Machine-learning estimates, not calculations

Calculations on I41/amd WB(112) on P4/nmm BiOI(001) with ML-r2SCAN+rVV10 (remark: this method failed a lab check: work of separation) yield a work of separation of 0.54 J/m².